{"compound": "CuRh9Fe2", "space_group": "P4/mmm, tetragonal", "method": "ML-r²SCAN", "Im(ε) at 633 nm": 33}
{"compound": "AlW", "space_group": "Cmmm, orthorhombic", "method": "ML-r²SCAN", "Im(ε) at 633 nm": 19}
{"compound": "Sn2RhNiCa2", "space_group": "P-4m2, tetragonal", "method": "ML-r²SCAN", "Im(ε) at 633 nm": 12}
{"compound": "H3Pd2Pt", "space_group": "F-43m, cubic", "method": "ML-r²SCAN", "Im(ε) at 633 nm": 13}
{"compound": "BaAgZn", "space_group": "P63/mmc", "method": "ML-r²SCAN", "Im(ε) at 633 nm": 10}
{"compound": "SrPd4Si6", "space_group": "I-42m", "method": "ML-r²SCAN", "Im(ε) at 633 nm": 17}
{"compound": "VRuRh4", "space_group": "Cmmm", "method": "ML-r²SCAN", "Im(ε) at 633 nm": 46}
{"compound": "HfGe", "space_group": "Pm-3m, cubic", "method": "ML-r²SCAN", "Im(ε) at 633 nm": 16}